OSr5Te4 [I4/mmm] / ML-r2SCAN+rVV10 / predicted bandgap energy 2.01 eV
Fm-3m CeO2(111) on top of P-421m BaS3(101) / ML-r2SCAN+rVV10 with HSE06 band edges / valence band lineup (CeO2 measured from BaS3) -2.06 eV
Al0.0625Ga0.9375As0.5P0.5/Ge heterojunction, (110) orientation, at the in-plane lattice constant of GaAs / ML-HSE06+SOC (remark: this method failed a lab check) / conduction band lineup (Ge measured from Al0.0625Ga0.9375As0.5P0.5) -0.21 eV
I-42d CuGaS2(101)/P-3m1 La2O3(0001) / ML-r2SCAN+rVV10 (remark: this method failed a lab check) / ideal work of separation 0.83 J/m^2